At the ML-hybrid DFT (HSE06) level, K_Fr in orthorhombic francium potassium hydride Fr2KH3 (Immm) (remark: further charges may be stable) shows an E(1+/0) - E_VBM of 0.23 eV.
According to ML-r2SCAN with HSE06 band edges, V_F in cubic indium gallium fluoride In3GaF6 (Fm-3m) (remark: further charges may be stable) has an E(1+/0) - E_VBM of 1.89 eV.
According to ML-r2SCAN with HSE06 band edges, Fe on Zn's site in ZnGa2O4 (Imma) (remark: further charges may be stable) has an E(1+/0) - E_VBM of 2.84 eV.
According to ML-r2SCAN with HSE06 band edges, Fe_Si in trigonal silica (SiO2) (P3221) (remark: further charges may be stable) has an E(1+/0) - E_VBM of 1.43 eV.